| crystal | symmetry | system | method | remark | result |
|---|---|---|---|---|---|
| glassy Si0.56P0.33Mg0.11O2.06 | - | - | ML-r2SCAN with HSE06's shift | a learned potential made the glass; this method failed a lab check | estimated optical band gap (Tauc) 7.5 eV |
| bilayer Sb2Se | - | - | ML-r2SCAN+rVV10 | this method failed a lab check | reversible work of separation per unit interface area 0.39 J/m^2 |
| YCu2/CdZnTe2(001) contact | - | - | ML-DFT-r2SCAN | - | interfacial energy γ -0.6 J/m^2 |
| AgGeTe2 | P-1 | Sb on Te's site | ML-r2SCAN with HSE06 band edges | further charges may be stable | (-/0) thermodynamic transition level above the valence band edge 0.1 eV |
| Ta9ZnFe9W4 | I4/m | - | ML-DFT-r2SCAN | - | ΔEf 0.0 eV atom⁻¹ |
| V2In2O | R-3m, rhombohedral | neutral In-site vacancy (v_In), In-rich growth conditions | ML-DFT-r2SCAN | - | formation energy 1.4 eV |
| Sc4O3N | Pm-3m, cubic | - | ML-DFT-r2SCAN | - | bulk modulus K 202 GPa |
| LaCrO4(OH) | P21/c, monoclinic | (10-1) surface plane, from the bulk band edges | ML-DFT-HSE06 | - | ionization potential (IP) 8.3 eV |
| Sb2Te3(0001) [R-3m]/BN(110) [F-43m] | - | - | ML-r2SCAN+rVV10 | this method failed a lab check | work of separation (WoS) 0.3 J/m^2 |
| BiOCl (bismuthyl chloride) | P4/nmm, tetragonal | Sn on the Bi site (SnBi) | ML-r2SCAN+rVV10 with HSE06 band edges | further charges may be stable | (-/0) thermodynamic transition level above the valence band edge 2.0 eV |
| CuZnGa2Si3BN8 | Pc, monoclinic | C on the Ga site (CGa) | an ML model of the study of a defect (r2SCAN, against HSE06's band edges) | further charges may be stable | ΔHf of the defect at EF = E_VBM + Eg/2 in its most favorable growth limit 4.1 eV |
| In3Pd4Pt3 | R32, rhombohedral | - | ML-r2SCAN+rVV10 | - | estimated band gap Eg 0.0 eV |